# Values estimated by a neural network for real and hypothetical materials

compound & functional & unrelaxed work of separation [J/m²] \\
\hline
Cd (0001) contact to single-layer MoSe$_2$ & ML-r²SCAN+rVV10 & 0.47 \\
Ru (10-10) contact to single-layer PtTe$_2$ & ML-r²SCAN+rVV10 & 2.34 \\